* YMgAu2Ge2 in P-3m1: ML-r2SCAN mean sound speed 2.20 km/s
* RhPt2Au2 in I4/mmm: ML-r2SCAN mean sound speed 1.88 km/s
* La2Mg3Si2AgPd3 in P21/m: ML-r2SCAN mean sound speed 2.55 km/s
* monoclinic La$_{6}$PAs$_{3}$S$_{2}$ in C2/m: ML-r2SCAN+rVV10 mean sound speed 3.14 km/s
* tetragonal CeIr$_{2}$Ge$_{2}$ in P4/nmm: ML-r2SCAN mean sound speed 2.45 km/s
* triclinic C$_{6}$H$_{9}$F$_{6}$AcO$_{9}$ in P$\bar{1}$: ML-r2SCAN+rVV10 mean sound speed 2.04 km/s
* triclinic Ni$_{4}$InAl$_{5}$ in P$\bar{1}$: ML-r2SCAN mean sound speed 3.87 km/s
* orthorhombic Ca$_{4}$WGe$_{3}$ in Pmm2: ML-r2SCAN mean sound speed 2.99 km/s
* monoclinic Ba$_{2}$CaTeO$_{6}$ in P2$_{1}$/c: ML-r2SCAN mean sound speed 3.52 km/s
* Si2Bi2Te2O13 in P3m1: ML-r2SCAN+rVV10 mean sound speed 3.52 km/s
* monoclinic K$_{3}$CuMo$_{3}$F$_{19}$ in C2/m: ML-r2SCAN+U mean sound speed 1.92 km/s
* Mg3Ir2 in Immm: ML-r2SCAN mean sound speed 2.57 km/s
* tetragonal La$_{5}$Ta$_{5}$Mo$_{8}$ in I4/mmm: ML-r2SCAN mean sound speed 2.09 km/s
* DyFe2SiN in Cmcm: ML-r2SCAN mean sound speed 3.77 km/s
* Sr2Nb2O7 in Cmcm: ML-r2SCAN mean sound speed 4.09 km/s
* Ca8Au2N in C2/m: ML-r2SCAN mean sound speed 2.05 km/s
* monoclinic HfTeSe$_{4}$ in P2/m: ML-r2SCAN+rVV10 mean sound speed 2.05 km/s
* triclinic CuSi$_{2}$O$_{5}$ in P$\bar{1}$: ML-r2SCAN+U mean sound speed 3.68 km/s
* orthorhombic TiHfCr in Cmcm: ML-r2SCAN mean sound speed 2.62 km/s
* Gd2Pd2Pb in P4/mbm: ML-r2SCAN mean sound speed 1.93 km/s
* tetragonal CoRh$_{3}$In$_{2}$ in P4/mmm: ML-r2SCAN mean sound speed 2.90 km/s
* orthorhombic Th$_{2}$GeSi$_{3}$ in Imm2: ML-r2SCAN mean sound speed 2.54 km/s
* rhombohedral Ca$_{2}$DyHf$_{2}$Ga$_{5}$Ru$_{2}$ in R$\bar{3}$: ML-r2SCAN mean sound speed 2.53 km/s
* orthorhombic Ba$_{2}$PdAl in Amm2: ML-r2SCAN mean sound speed 1.30 km/s
* BaTi2O5 in C2: ML-r2SCAN mean sound speed 4.11 km/s
* monoclinic SrTlNiF$_{6}$ in P2$_{1}$/c: ML-r2SCAN+U mean sound speed 2.17 km/s
* tetragonal YbB$_{2}$C in P4$_{2}$/mbc: ML-r2SCAN mean sound speed 4.55 km/s
* Na2Lu2B2TeO10 in P21/c: ML-r2SCAN mean sound speed 3.33 km/s
* orthorhombic Ga$_{3}$W$_{3}$B$_{4}$ in Amm2: ML-r2SCAN mean sound speed 3.67 km/s
* Sr2Ir4SnAs3 in P-4m2: ML-r2SCAN mean sound speed 2.45 km/s
* Co2Rh in P-3m1: ML-r2SCAN mean sound speed 3.53 km/s
* monoclinic Ba$_{8}$InGe$_{2}$ in C2/m: ML-r2SCAN mean sound speed 1.59 km/s